Estimated by a model fitted to DFT

surrogate r²SCAN+rVV10 gives K2PdCl4(100) on a TlAgTe(100) substrate a work of separation (WoS) of 0.42 J/m^2. surrogate r²SCAN+rVV10 gives Pb(111) on top of Zr-terminated SrZrO3(010) (remark: this method failed a lab check: a work of adhesion's change between two substrates) an interfacial cleavage energy of 0.62 J/m^2. surrogate r²SCAN+rVV10 predicts that AuSn(10-10) on a Cu3Sn(021) substrate has a work of separation (WoS) of 1.77 J/m^2. surrogate r²SCAN+rVV10 gives NbRu(111) on a GdTaO4(001) substrate (remark: this method failed a lab check: work of separation) a work of separation (WoS) of 2.27 J/m^2. surrogate r²SCAN+rVV10 gives Pm-3m LiTl(110) on P63mc MoN(10-10) a work of separation (WoS) of 1.65 J/m^2. surrogate r²SCAN+rVV10 predicts that GaSb(100) on a SiSe2(010) substrate has a work of separation (WoS) of 0.4 J/m^2. surrogate r²SCAN+rVV10 predicts that LuPd(110) on a CsBr(100) substrate (remark: this method failed a lab check: work of separation) has a work of separation (WoS) of 0.44 J/m^2. surrogate r²SCAN+rVV10 gives Ce(111) on top of SrO(001) (remark: this method failed a lab check: a work of adhesion's change between two substrates) an interfacial cleavage energy of 1.11 J/m^2.